Formula; Space group; Case; Theory; Remark; Result
tetragonal Ga4In2P12Sn3Zn3; P-4m2; -; ML-r²SCAN+rVV10; -; B0 79 GPa
ZnSiOxNy glass (Zn:Si = 79:21, O:N = 95:5); -; -; ML-r²SCAN+rVV10; a learned potential made the glass; E-modulus 88 GPa
gamma-nickel(II) orthosilicate; -; -; ML-HSE06; -; E_f -2.03 eV atom⁻¹
InxGa1−xP (x = 0.6875)–AlAs0.75P0.125Sb0.125 heterointerface on a (001) GaAs substrate; -; -; ML-HSE06 + SOC; this method failed a lab check; Ec(AlAs0.75P0.125Sb0.125) - Ec(In0.6875Ga0.3125P) 0.09 eV
tetragonal O7Pd2V2; I-4m2; -; ML-r²SCAN+U; -; B0 81 GPa
Mo(110)/ML InSe junction; -; -; ML-r²SCAN+rVV10; -; unrelaxed W_sep 4.13 J m⁻²
Ga0.9Ti0.1O1.13N0.28 on top of GaN; -; -; ML-r²SCAN with hybrid band edges; "a learned potential made the glass; this method failed a lab check"; Ec(Ga0.9Ti0.1O1.13N0.28) - Ec(GaN) 0.38 eV
tetragonal GaP2Sc; P-4m2; (001) slab, from the bulk band edges; ML-HSE06; -; valence band maximum below the vacuum level 5.62 eV
rhombohedral LiNa3S8U3; R-3m; -; ML-r2SCAN; -; total (electronic + ionic) dielectric constant 14.6
rhombohedral MnMo6Se8; R-3; (01-12) slab; ML-r2SCAN; -; oxygen adsorption energy calculated with the r²SCAN functional 0.50 eV
S66Sb16Se18 glass; -; -; an ML model of a learned potential; -; density (d) 3.25 g/cm^3
Ag; P63/mmc; dilute Mn solute; ML-r2SCAN; -; enthalpy of dissolution of the solute from its elemental form 0.23 eV
monoclinic I8MgNa2Sn; P2/m; -; ML-r2SCAN; -; shear modulus μ 5.5 GPa
rhombohedral As3Ca; R-3m; -; ML-r2SCAN; -; Drude plasma frequency 2.41 eV
monolayer Bi2Te3 on ZrTe2; -; -; ML-r²SCAN+rVV10 with HSE06 band edges; this method failed a lab check; n-type Schottky barrier height -0.07 eV
monoclinic Ca2Cu2O5; C2/c; -; ML-r2SCAN; -; conduction-band effective mass 2.11 mₑ